Surrogate-model predictions

formula	functional	remark	interfacial work of separation [J m⁻²]
F-43m ZnSe(110) on R-3m KErTe2(10-14)	ML-predicted r²SCAN+rVV10	-	0.3
CaAgP (10-10) (P-62m)/PtS (100) (P4_2/mmc) junction	ML-predicted r²SCAN+rVV10	-	2.1
Zr3Te (110) (I-4)/Ca3SnO (110) (Pm-3m) junction	ML-predicted r²SCAN+rVV10	this method failed a lab check: work of separation	1.5
ZrN (100) (Fm-3m)/Nb3Se4 (10-10) (P6_3/m) junction	ML-predicted r²SCAN+rVV10	-	1.6
LaCuO3 (10-14) (R-3c)/BiI3 (01-12) (R-3) junction	ML-predicted r²SCAN+rVV10	this method failed a lab check: work of separation	0.4
Pnma ZrGe(010) on I4/mmm TaNi2(001)	ML-predicted r²SCAN+rVV10	-	3.5
CuAu (101)/SrMoO3 (110)	ML-predicted r²SCAN+rVV10	this method has passed no lab check, and failed one on pairs that react	1.2
Mg (0001) (P6_3/mmc)/FePd (101) (P4/mmm) junction	ML-predicted r²SCAN+rVV10	-	2.8
Sn (101) (I4_1/amd)/LaH2 (111) (Fm-3m) junction	ML-predicted r²SCAN+rVV10	-	1.4
Ta5Si3 (101) (I4/mcm)/Pd7Se4 (100) (P2_12_12) junction	ML-predicted r²SCAN+rVV10	-	4.1
ZrW2 (110) (Fd-3m)/DyH2 (110) (Fm-3m) junction	ML-predicted r²SCAN+rVV10	-	3
Co2MnSi (110) (Fm-3m)/CaSe (100) (Fm-3m) junction	ML-predicted r²SCAN+rVV10	this method failed a lab check: work of separation	0.9
Y (0001)/TiSi (110)	ML-predicted r²SCAN+rVV10	this method has passed no lab check, and failed one on pairs that react	2.6
KMgH3 (110) (Pm-3m)/Ca3Ti2O7 (100) (Cmc2_1) junction	ML-predicted r²SCAN+rVV10	-	0.7
Y2C (0001) (R-3m)/Ti3AlC2 (0001) (P6_3/mmc) junction	ML-predicted r²SCAN+rVV10	-	2.8
Cmmm Nb5B6(010) on Pm-3m SrTiO3(110)	ML-predicted r²SCAN+rVV10	this method failed a lab check: work of separation	2.5
Sc2C (01-11) (P-3m1)/Cu3Al (021) (Pmmn) junction	ML-predicted r²SCAN+rVV10	-	2.5
R-3 SbI3(01-12) on I4/mmm KrF2(101)	ML-predicted r²SCAN+rVV10	-	0.4
WB (001) (I4_1/amd)/CuPN2 (101) (I-42d) junction	ML-predicted r²SCAN+rVV10	this method failed a lab check: work of separation	2.5
Ho2O2Se (0001) (P-3m1)/SrIn2O4 (101) (Pnma) junction	ML-predicted r²SCAN+rVV10	-	1.1
Bi4Se3 (0001) (R-3m)/TiGa3 (101) (I4/mmm) junction	ML-predicted r²SCAN+rVV10	-	1.2
MnIr (112) (P4/mmm)/Mg3Sb2 (0001) (P-3m1) junction	ML-predicted r²SCAN+rVV10	this method failed a lab check: work of separation	2.5
P-3m1 PtTe2(0001) on Cmcm LaRh(010)	ML-predicted r²SCAN+rVV10	-	1.3
Co2FeAl (100) (Fm-3m)/Ti3InN (100) (Pm-3m) junction	ML-predicted r²SCAN+rVV10	-	5.5
La (0001) (P6_3/mmc)/TaNi2 (001) (I4/mmm) junction	ML-predicted r²SCAN+rVV10	-	3.6
Pm-3m BaSnO3(100) on Fm-3m CaS(100)	ML-predicted r²SCAN+rVV10	-	1.9
I4/mcm Ta5Si3(101) on P21/m ZrS3(001)	ML-predicted r²SCAN+rVV10	this method failed a lab check: work of separation	2.9
Cu3VSe4 (100) (P-43m)/CaHBr (001) (P4/nmm) junction	ML-predicted r²SCAN+rVV10	-	0.5
SiTe2 (0001) (P-3m1)/Cu (100) (Fm-3m) junction	ML-predicted r²SCAN+rVV10	-	1.6
GeTe (100) (Fm-3m)/LuNiSb (100) (F-43m) junction	ML-predicted r²SCAN+rVV10	-	1.9
Ca (111)/YF3 (111)	ML-predicted r²SCAN+rVV10	this method failed a lab check: a work of adhesion's change between two substrates	0.9
Li3P (10-10) (P6_3/mmc)/Si3N4 (10-10) (P6_3/m) junction	ML-predicted r²SCAN+rVV10	-	2.3